Estimates from a network trained on simulations for known or invented materials:

tetragonal SrNd2Cu2O6 (space group I4/mmm) by ML-r2SCAN+U (remark: 4f levels left out) -> estimated smallest direct band-gap energy Eg,dir 1.7 eV
Rb2CrH5 (space group P4/mmm) by ML-r2SCAN -> estimated smallest direct band-gap energy Eg,dir 2.6 eV
triclinic Ag2ZnSnTe2S2 (space group P1) by ML-HSE06 -> estimated smallest direct band-gap energy Eg,dir 1.1 eV
orthorhombic Li3InAs2 (space group Ibam) by ML-r2SCAN -> estimated smallest direct band-gap energy Eg,dir 1.2 eV
triclinic CsKCu3RuF12 (space group P-1) by ML-r2SCAN+U -> estimated smallest direct band-gap energy Eg,dir 1.0 eV
monoclinic ScTaO4 (space group C2/m) by ML-HSE06 -> estimated smallest direct band-gap energy Eg,dir 5.8 eV
rhombohedral Y3Ti4O12F (space group R3) by ML-HSE06 -> estimated smallest direct band-gap energy Eg,dir 4.7 eV
trigonal AsSiTe3 (space group P-31m) by ML-r2SCAN+rVV10 -> estimated smallest direct band-gap energy Eg,dir 0.8 eV
trigonal CaSc2TiO6 (space group P-3m1) by ML-r2SCAN -> estimated smallest direct band-gap energy Eg,dir 3.2 eV
tetragonal Fe2MoO6 (space group P4_2/mnm) by ML-HSE06 -> estimated smallest direct band-gap energy Eg,dir 2.3 eV
Bi2WO5Cl2 (space group C2/m) by ML-r2SCAN+rVV10 -> estimated smallest direct band-gap energy Eg,dir 2.9 eV
hexagonal Na3ScGe2O7 (space group P6_3/mmc) by ML-HSE06 -> estimated smallest direct band-gap energy Eg,dir 4.7 eV
C14H10Ag2Br2O9 (space group P-1) by ML-r2SCAN+rVV10 -> estimated smallest direct band-gap energy Eg,dir 2.6 eV
monoclinic ordered TlI0.6Br0.4 (space group C2/m) by ML-HSE06 -> estimated smallest direct band-gap energy Eg,dir 2.6 eV
hexagonal Ag2WS3 (space group P6_3/m) by ML-HSE06+D3 -> estimated smallest direct band-gap energy Eg,dir 2.1 eV
rhombohedral Mg3WO6 (space group R-3) by ML-r2SCANh -> estimated smallest direct band-gap energy Eg,dir 4.7 eV